Estimates for ideal, clean interfaces

1. MnGa(001) on a ZrAl3(001) substrate: ML-r2SCAN+rVV10 work of separation 3.96 J/m^2